Rough figures, taken from calculations and perturbed at random

With approximate HSE06, we obtain for a Li–Be defect pair (Li_Ga–Be_Ga) in β-Ga2O3 (C2/m, monoclinic) a transition level above valence band (-1/-2) of 2.64 eV.
Calculations on a B–B defect pair (B_Mg–B_Mg) in rocksalt MgO with approximate HSE06 yield a transition level above valence band (0/-1) of 6.22 eV.
With approximate HSE06, we obtain for a Zr–Ta defect pair (Zr_Hf–Ta_Hf) in HfO2 (Pca2_1, orthorhombic) (remark: some electrons of Ta_Hf–Zr_Hf(-4) may be the host's own; some electrons of Ta_Hf–Zr_Hf(-5) may be the host's own; Ta_Hf–Zr_Hf(-5) may not be converged) a transition level above valence band (-4/-5) of 5.85 eV.
With approximate HSE06, we obtain for a vacancy–Ca defect pair (Va_O–Ca_Al) in alpha-Al2O3 (R-3c, rhombohedral) a transition level above valence band (+2/+1) of 0.57 eV.
With approximate HSE06, we obtain for a vacancy–Hf defect pair (Va_Y–Hf_Y) in C-type Y2O3 (remark: the host may rearrange around Hf_Y–v_Y(+2); the host may rearrange around Hf_Y–v_Y(+1)) a transition level above valence band (+2/+1) of 0.85 eV.
With approximate HSE06, we obtain for an O–Al defect pair (O_i–Al_La) in hexagonal La2O3 a transition level above valence band (+1/0) of 0.24 eV.
Calculations on a native O interstitial (O_i) in ZnGaInO4 (P2/m, monoclinic) (an ordered alloy) with approximate HSE06 yield a transition level above valence band (+1/0) of 1.03 eV.
With approximate HSE06, we obtain for a N–N defect pair (N_O–N_O) in alpha-quartz SiO2 (P3_221, trigonal) a transition level above valence band (-1/-2) of 4.51 eV.
With approximate HSE06, we obtain for an O–Zr defect pair (O_i–Zr_In) in bixbyite In2O3 a transition level above valence band (+1/-1) of 2.23 eV.
With approximate HSE06, we obtain for a vacancy–O defect pair (Va_Ga–O_N) in wurtzite GaN a transition level above valence band (-1/-2) of 1.86 eV.
With approximate HSE06, we obtain for Al on Si's site next to interstitial C in 4H-SiC (P63mc) a transition level above valence band (0/-1) of 1.91 eV.
Calculations on a P–Be defect pair (P_In–Be_In) in ZB InP with approximate HSE06 yield a transition level above valence band (0/-1) of 1.35 eV.
Calculations on a Sc–N defect pair (Sc_Hf–N_O) in ZrHfO4 (Pc, monoclinic) (an ordered alloy) with approximate HSE06 (remark: the host may rearrange around N_O–Sc_Hf(+4)) yield a transition level above valence band (+4/+3) of 0.84 eV.
Calculations on O on N's site next to a vacancy of N in Si2N2O (Cmc21) with approximate HSE06 yield a transition level above valence band (0/-1) of 4.88 eV.
Calculations on a H–Cl defect pair (H_i–Cl_O) in Cu2O (Pn-3m, cubic) with approximate HSE06 yield a transition level above valence band (+2/+1) of 0.43 eV.
Calculations on a H–Al defect pair (H_i–Al_Ti) in tetragonal TiSrO3 with approximate HSE06 (remark: sensitive to the host's soft mode; the perfect host can distort, which the reference lacks) yield a transition level above valence band (+1/0) of 0.02 eV.